These calculated values have been blurred a little, so none is exact

| Compound | System | Functional | Remark | (8+/6+) level relative to the valence band maximum [eV] |
|---|---|---|---|---|
| monoclinic HfO2 | sulfur at the oxygen position adjacent to sulfur at the oxygen position | approximate HSE06 | the host may rearrange around S_O–S_O(+8); S_O–S_O(+8) may not be converged; S_O–S_O(+6) may not be converged; the host may rearrange around S_O–S_O(+6); a level of S_O–S_O may be missing | 0.71 |